{"compound": "SrCa₃Se₄", "space_group": "P3̄m1", "system": "Sr-on-Se antisite defect", "method": "ML-DD-RSH-CAM", "remark": "further charges may be stable", "transition level below conduction band (+1/0) [eV]": 0.54}